Learned estimates of DFT results for materials that may not exist:

* barium tin oxide BaSn₂O₅ (Immm), 300 K: ML-r2SCAN isotopically pure lattice thermal conductivity 5 W/(m K)
* Ga4Si2TeS (C2/c): ML-r²SCAN+rVV10 mean lattice thermal conductivity with one isotope of each element at 300 K by the Boltzmann equation in r2SCAN 9 W/(m K)
* B₄CaF₂O₆ (P1̄), 300 K: ML-r2SCAN isotopically pure lattice thermal conductivity 1.9 W/(m K)
* AlAs₃KO₉Rb₃ (P3̄), temperature: 300: ML-r2SCAN mean lattice thermal conductivity with one isotope of each element at 300 K by the Boltzmann equation in r2SCAN 1.7 W/(m K)